Machine-learning estimates, not calculations

| Compound | Theory | Remark | Result |
|---|---|---|---|
| Pt3Si(110) (C2/m) with an IrSi(010) (Pnma) overlayer | surrogate r2SCAN+rVV10 | - | separation work 3.57 J/m² |
| P63/mmc C(0001) on I41/a CaMoO4(001) | surrogate r2SCAN+rVV10 | this method failed a lab check: work of separation | separation work 0.31 J/m² |
| P63/mmc Co(10-10) on F-43m VFeSb(110) | surrogate r2SCAN+rVV10 | this method failed a lab check: work of separation | separation work 3.43 J/m² |
| I4/mmm MoSi2(001) on P6/mmm TaB2(10-11) | surrogate r2SCAN+rVV10 | - | separation work 2.63 J/m² |
| La(111) on WB(110) (α-MoB structure) | surrogate r2SCAN+rVV10 | this method has passed no lab check, and failed one on pairs that react | ideal work of separation (W_sep) 3.12 J/m² |
| Sc2Te3(001) (Fddd) with a SmRh(111) (Pm-3m) overlayer | surrogate r2SCAN+rVV10 | this method failed a lab check: work of separation | separation work 1.76 J/m² |
| M′-fergusonite-type YTaO4(010)–Ba(110) interface | surrogate r2SCAN+rVV10 | this method failed a lab check: a work of adhesion's change between two substrates | ideal work of separation (W_sep) 0.92 J/m² |
| Fm-3m BaF2(110) on Fm-3m SrTe(100) | surrogate r2SCAN+rVV10 | - | separation work 0.42 J/m² |
| Rh2P(111) (Fm-3m) with a NiSb(10-10) (P6_3/mmc) overlayer | surrogate r2SCAN+rVV10 | - | separation work 1.75 J/m² |
| HgCdO2(11-1) (C2/m) with a Mo5Si3(110) (I4/mcm) overlayer | surrogate r2SCAN+rVV10 | this method failed a lab check: work of separation | separation work 2.78 J/m² |
| Fd-3m NdPt2(110) on Fm-3m TaN(100) | surrogate r2SCAN+rVV10 | - | separation work 2.38 J/m² |
| Im-3m Li(100) on Pm-3m LaCd(110) | surrogate r2SCAN+rVV10 | - | separation work 1.22 J/m² |
| Pm-3m LiTl(100) on Pa-3 PtP2(110) | surrogate r2SCAN+rVV10 | this method failed a lab check: work of separation | separation work 1.91 J/m² |
| SnTe(111) (Fm-3m) with a BaSi2O5(100) (Pnma) overlayer | surrogate r2SCAN+rVV10 | - | separation work 0.66 J/m² |
| Mo-terminated A15-type Mo3Si(110)–CuAu(101) interface | surrogate r2SCAN+rVV10 | this method has passed no lab check, and failed one on pairs that react | ideal work of separation (W_sep) 3.42 J/m² |
| CoPt(100) (P4/mmm) with a Cu(100) (Fm-3m) overlayer | surrogate r2SCAN+rVV10 | - | separation work 3.46 J/m² |
| GeS(100) (Pnma) with a CuI(10-10) (P6_3mc) overlayer | surrogate r2SCAN+rVV10 | - | separation work 0.35 J/m² |
| YB12(100) (Fm-3m) with an Y2BiO2(001) (I4/mmm) overlayer | surrogate r2SCAN+rVV10 | - | separation work 3.44 J/m² |
| Cr(100) (Im-3m) with a VNi3(001) (I4/mmm) overlayer | surrogate r2SCAN+rVV10 | - | separation work 4.36 J/m² |
| GaS(0001) (P6_3/mmc) with a Rb2O(111) (Fm-3m) overlayer | surrogate r2SCAN+rVV10 | - | separation work 0.33 J/m² |
| B-type pentoxide-type Ta2O5(111)–TiN(001) interface | surrogate r2SCAN+rVV10 | this method failed a lab check: a work of adhesion's change between two substrates | ideal work of separation (W_sep) 1.1 J/m² |
| Nb6C5(110) (C2/m) with a HoTl(100) (Pm-3m) overlayer | surrogate r2SCAN+rVV10 | - | separation work 3.65 J/m² |
| Pm-3m ThRh3(110) on P63/mmc MoSe2(0001) | surrogate r2SCAN+rVV10 | this method failed a lab check: work of separation | separation work 1.62 J/m² |
| SiO2(110) (I-42d) with a HoRh(110) (Pm-3m) overlayer | surrogate r2SCAN+rVV10 | this method failed a lab check: work of separation | separation work 2.61 J/m² |